ZnK₄P₂ [#166], Zn on the P site (Zn_P) by ML-DFT-HSE06 (remark: further charges may be stable) → transition level above valence band (+1/0) 0.93 eV
Ga₃MoMg₂ [#63] by ML-DFT-r2SCAN → bulk modulus 91 GPa
P63/mmc Ti(10-10) on Pm-3m ScPt(110), fit 2 by ML-r²SCAN+rVV10 (remark: this method failed a lab check) → work of separation 3.38 J/m²
In2(SnO3)3·3H2O [R3c] by ML-DFT-r2SCAN → hole mass 6.4 m_e
CdKRb₃Cl₆ [#167] by ML-r²SCAN+rVV10 → formation energy -2.07 eV per atom
Th₂CsAs₃ [#187] by ML-r²SCAN+rVV10 → shear modulus 27.2 GPa
YInN₂ [#122], interstitial H (Hᵢ) by ML-DD-RSH-CAM (remark: further charges may be stable) → transition level above valence band (+1/0) 2.35 eV
NaSiON [#29] by ML-DFT-r2SCAN → electronic permittivity by r2SCAN 2.98
bilayer MgPTe3 by ML-r²SCAN+rVV10 (remark: this method failed a lab check) → work of separation 0.247 J/m²
Sn₃HfS₈ [#4] by ML-r²SCAN+rVV10 → shear modulus 19.8 GPa
non-crystalline Al₀.₅₅La₀.₂₂Zr₀.₁₇Hf₀.₀₆O₀.₈₂₄N₀.₅₂₇ by ML-DFT-r2SCAN (remark: a learned potential made the glass) → static dielectric constant 17.3
RhPd3In3Ga [P4/nmm], (001) surface by ML-DFT-r2SCAN → work function 4.21 eV
KBH₃ [#62] by ML-DFT-HSE06 → electronic permittivity 2.45
non-crystalline (ZnO)₀.₇₅₈(In₂O₃)₀.₁₂₄(Ga₂O₃)₀.₁₁₈ by ML-r²SCAN+rVV10 (remark: a learned potential made the glass) → Young's modulus 97 GPa
non-crystalline Ge₁₇Se₈S₇₅ by an ML model of a learned potential → density 2.37 g/cm³
SnV2O4 [Fd-3m], Sn and V on each other's sites, charge: 0 by ML-r²SCAN+U → energy to exchange two nearby atoms 1.90 eV
WN(101̄0) [P6̄m2] on top of BaMg₂P₂(101̄1) [P3̄m1], fit 3 by ML-r²SCAN+rVV10 with HSE06 band edges (remark: this method failed a lab check) → electron barrier 1.03 eV
amorphous Ga21Ge28As51 by ML-r²SCAN+rVV10 (remark: a learned potential made the glass) → Young's modulus 59 GPa
non-crystalline (SiO₂)₀.₇₆₉(SrO)₀.₂₀₅(La₂O₃)₀.₀₂₆ by ML-DFT-r2SCAN (remark: a learned potential made the glass) → formation energy -3.05 eV/atom
NaSbO₃/YInO₃, pseudomorphic on KTaO₃(001) by an ML model of a dielectric-dependent hybrid + SOC (remark: this method failed a lab check) → electron barrier from the first layer into the second 2.76 eV
Al₂O₃/crystalline Ta₃Nb interface by ML-DFT-r2SCAN (remark: a learned potential made the glass; this method failed a lab check) → effective work function 3.98 eV
carbon bisulfide [#164], Ge incorporated on the S sublattice (Ge_S), at the allowed chemical potentials that minimize its formation energy by ML-r²SCAN+rVV10 with HSE06 band edges (remark: further charges may be stable) → formation energy with Fermi level in mid gap 2.61 eV
Nb₃SiN [#63] by ML-DFT-r2SCAN → bulk modulus 241 GPa
cadmium in nickel at 600 K by ML-DFT-r2SCAN → free energy of segregation to grain boundaries -0.73 eV